Machine-learning estimates, not calculations

YAlO3 (100) (Pnma) with a BiAlO3 (11-20) (R3c) overlayer by estimated r2SCAN+rVV10 → work of separation 3.46 J/m2
MoB2 (10-14) (R-3m) with a TiC (100) (Fm-3m) overlayer by estimated r2SCAN+rVV10 → work of separation 2.98 J/m2
C2/m Pt3Si(11-1) on Pna21 BeSiN2(100) by estimated r2SCAN+rVV10 (remark: this method failed a lab check: work of separation) → work of separation 3.14 J/m2
ZnCl2 (110) (Pna21) with a Rh (111) (Fm-3m) overlayer by estimated r2SCAN+rVV10 (remark: this method failed a lab check: work of separation) → work of separation 0.86 J/m2
P63/mmc Zn(0001) on R-3m B6O(0001) by estimated r2SCAN+rVV10 (remark: this method failed a lab check: work of separation) → work of separation 2.18 J/m2
I41/amd Mo2N(101) on P63/mmc Ru(0001) by estimated r2SCAN+rVV10 → work of separation 5.1 J/m2
Al (111) (Fm-3m) with a W (111) (Im-3m) overlayer by estimated r2SCAN+rVV10 → work of separation 4.28 J/m2
AlAs (100) (F-43m) with a SrTl (100) (Pm-3m) overlayer by estimated r2SCAN+rVV10 (remark: this method failed a lab check: work of separation) → work of separation 1.9 J/m2
InSb (100) (F-43m) with a Mg3NF3 (100) (Pm-3m) overlayer by estimated r2SCAN+rVV10 → work of separation 0.52 J/m2
Hf (0001) in contact with SrMoO3 (110) (cubic perovskite structure) by estimated r2SCAN+rVV10 (remark: this method has passed no lab check, and failed one on pairs that react) → work of separation 3.41 J/m2
Imma BaAg2(011) on P-62m Pt2Ge(11-21) by estimated r2SCAN+rVV10 → work of separation 1.93 J/m2
LaZn5 (11-21) (P6/mmm) with a V5Si3 (101) (I4/mcm) overlayer by estimated r2SCAN+rVV10 → work of separation 3.5 J/m2
LaBi (100) (Fm-3m) with an AuSn4 (001) (Ccce) overlayer by estimated r2SCAN+rVV10 → work of separation 0.91 J/m2
LaMg (100) (Pm-3m) with a V2GaC (0001) (P63/mmc) overlayer by estimated r2SCAN+rVV10 → work of separation 2.74 J/m2
CaPdF6 (01-12) (R-3) with a RbNdS2 (10-14) (R-3m) overlayer by estimated r2SCAN+rVV10 → work of separation 1.08 J/m2
RuAl (110) in contact with WSi2 (110) (molybdenum disilicide structure) by estimated r2SCAN+rVV10 (remark: this method has passed no lab check, and failed one on pairs that react) → work of separation 4.56 J/m2